Output of a DFT surrogate for known or invented materials (not first-principles results)

MoV12Al2S24 (No. 46) | ML-r2SCAN (remark: without LO-TO splitting) | highest zone-center phonon frequency 469 cm-1
Co with Ru in solid solution (600 K) | ML-r2SCAN | free energy of segregation to grain boundaries -0.23 eV
orthorhombic Ni4B3 | ML-r2SCAN | shear modulus 110 GPa
niobium(IV) oxide (No. 164), neutral O vacancy defect (Vac_O), O-rich conditions | ML-r2SCAN+rVV10 | formation energy 5.56 eV